{"formula": "MgSeTe (Te content 18.75%)/InAsP (P content 87.5%) heterojunction, (001) orientation, at the in-plane lattice constant of In0.25Al0.75As", "xc": "ML-HSE06 + SOC", "estimated first layer's gap [eV]": 2.75}
{"formula": "InAlAs (In content 62.5%)/In0.8125Al0.0625Ga0.125As0.25P0.75 heterojunction, (001) orientation, at the in-plane lattice constant of InP", "xc": "ML-HSE06 + SOC", "estimated first layer's gap [eV]": 1.14}
{"formula": "GaSb/GaP0.5625Sb0.4375 on AlP(001)", "xc": "ML-HSE06 + SOC", "estimated first layer's gap [eV]": 0.336}
{"formula": "Zn0.5625Cd0.25Mg0.1875Te/AlAsSb (Sb content 50%) heterojunction, (001) orientation, at the in-plane lattice constant of In0.25Ga0.75Sb", "xc": "ML-HSE06 + SOC", "estimated first layer's gap [eV]": 1.84}
{"formula": "SiGe (Ge content 12.5%)/SiGe (Ge content 25%) heterojunction, (110) orientation, at the in-plane lattice constant of Si0.59375Ge0.40625", "xc": "ML-HSE06 + SOC", "estimated first layer's gap [eV]": 1.00}
{"formula": "In0.375Al0.625As0.6875Sb0.3125/In0.4375Al0.0625Ga0.5As heterojunction, (001) orientation, at the in-plane lattice constant of Zn0.4375Cd0.5625Se", "xc": "ML-HSE06 + SOC", "estimated first layer's gap [eV]": 1.31}
{"formula": "In0.875Al0.125As0.5625P0.4375/InGaAs (In content 50%) heterojunction, (001) orientation, at the in-plane lattice constant of GaSb", "xc": "ML-HSE06 + SOC", "estimated first layer's gap [eV]": 0.71}
{"formula": "In0.5Ga0.5As0.5Sb0.5/In0.25Al0.75Sb on In0.25Al0.75As(001)", "xc": "ML-HSE06 + SOC", "estimated first layer's gap [eV]": 0.429}
{"formula": "InAlN (In content 18.75%)/AlGaN (Al content 75%) heterojunction, (0001) orientation, at the in-plane lattice constant of Al0.1875Ga0.8125N", "xc": "ML-HSE06 + SOC", "estimated first layer's gap [eV]": 3.78}
{"formula": "Al0.75Ga0.25As0.4375P0.5625/Al0.6875Ga0.3125As0.875P0.125 heterojunction, (001) orientation, at the in-plane lattice constant of AlP", "xc": "ML-HSE06 + SOC", "estimated first layer's gap [eV]": 1.92}
{"formula": "In0.1875Ga0.8125As0.625Sb0.375/In0.375Al0.625As on GaSb(001)", "xc": "ML-HSE06 + SOC", "estimated first layer's gap [eV]": 0.240}
{"formula": "In0.25Ga0.75As0.3125Sb0.6875/InAlAs (In content 50%) heterojunction, (001) orientation, at the in-plane lattice constant of InAs0.6875P0.3125", "xc": "ML-HSE06 + SOC", "estimated first layer's gap [eV]": 0.370}